## Co2Ti3O8 in R-3m
ML-r2SCAN+U results
spacing of the two lowest conduction bands in the spin channel of the CBM: 0.05 eV

## K₃InGeMoBr₁₂ in P-1
ML-r2SCAN+U+rVV10 results
spacing of the two lowest conduction bands in the spin channel of the CBM: 0.76 eV

## LiVOF3 in Pnma
ML-r2SCAN+U results
spacing of the two lowest conduction bands in the spin channel of the CBM: 0.00 eV

## K₃Pb₂US₆ in C2/m
ML-r2SCAN+rVV10 results
spacing of the two lowest conduction bands in the spin channel of the CBM: 0.00 eV

## LiAgMoCl6 in P-31c
ML-r2SCAN+U results
spacing of the two lowest conduction bands in the spin channel of the CBM: 0.04 eV

## Bi2MgVO6 in P21/c
ML-r2SCAN+U results
spacing of the two lowest conduction bands in the spin channel of the CBM: 0.00 eV

## C₇H₁₁MnN₅S₇ in P-1
ML-r2SCAN+rVV10 results
spacing of the two lowest conduction bands in the spin channel of the CBM: 0.06 eV

## Mn(SCN)₂ in C2/m
ML-r2SCAN+rVV10 results
spacing of the two lowest conduction bands in the spin channel of the CBM: 0.12 eV

## BaLaMnSnO6 in P1
ML-r2SCAN+U results
spacing of the two lowest conduction bands in the spin channel of the CBM: 1.23 eV

## Co₂O₃F₃ in Cm
ML-r2SCAN+U+rVV10 results
spacing of the two lowest conduction bands in the spin channel of the CBM: 0.20 eV

## Rb2MnSn2S6 in C2/m
ML-r²SCAN results
spacing of the two lowest conduction bands in the spin channel of the CBM: 0.25 eV

## CuAuSc₂S₄ in Pmc2₁
ML-r²SCAN results
spacing of the two lowest conduction bands in the spin channel of the CBM: 0.04 eV